Compound	Method	Estimated second layer's gap [eV]
AlGaAs (Al content 93.75%)/Al0.5Ga0.5P0.75Sb0.25 heterojunction, pseudomorphic on GaAs0.625P0.375(001)	ML-HSE06+SOC	1.5
InGaP (In content 31.25%)/In0.375Ga0.625As0.3125P0.6875 heterojunction, pseudomorphic on AlAs0.0625P0.9375(001)	ML-HSE06+SOC	1.7
InAlSb (In content 18.75%)/Hg0.0625Zn0.8125Cd0.125Te heterojunction, pseudomorphic on InAs(001)	ML-HSE06+SOC	1.6
GaN/In0.25Al0.0625Ga0.6875N heterojunction, pseudomorphic on In0.375Ga0.625N(0001)	ML-HSE06+SOC	2.3
In0.125Ga0.875As0.1875Sb0.8125/In0.375Al0.625As on InAs(001)	ML-HSE06+SOC	1.1
InGaAs (In content 81.25%)/InAlAs (In content 6.25%) heterojunction, pseudomorphic on GaP0.375Sb0.625(001)	ML-HSE06+SOC	1.7
ZnCdSe (Zn content 56.25%)/AlAsSb (Sb content 50%) heterojunction, pseudomorphic on InP(001)	ML-HSE06+SOC	1.6
AlGaAs (Al content 93.75%)/In0.125Ga0.875As0.8125P0.1875 heterojunction, pseudomorphic on AlAs0.8125P0.1875(001)	ML-HSE06+SOC	1.3
InGaAs (In content 43.75%)/GaAsSb (Sb content 68.75%) heterojunction, pseudomorphic on In0.25Al0.75As(001)	ML-HSE06+SOC	0.7
InAlAs (In content 12.5%)/InAsP (P content 56.25%) heterojunction, pseudomorphic on GaAs(001)	ML-HSE06+SOC	0.9
Zn0.0625Mg0.9375Se/AlAs on InP(001)	ML-HSE06+SOC	1.7
InGaAs (In content 37.5%)/AlAsSb (Sb content 31.25%) heterojunction, pseudomorphic on InP(001)	ML-HSE06+SOC	1.5
In0.75Al0.25P/Al0.0625Ga0.9375As0.4375P0.5625 on GaAs(001)	ML-HSE06+SOC	1.7
Si0.5625Ge0.40625Sn0.03125/Si heterojunction, pseudomorphic on Si0.5Ge0.5(001)	ML-HSE06+SOC	0.8
In0.8125Al0.125Ga0.0625As/InAlAs (In content 81.25%) heterojunction, pseudomorphic on GaSb(001)	ML-HSE06+SOC	0.55
In0.5Ga0.5As0.1875Sb0.8125/InAs heterojunction, pseudomorphic on In0.9375Ga0.0625P(110)	ML-HSE06+SOC	0.36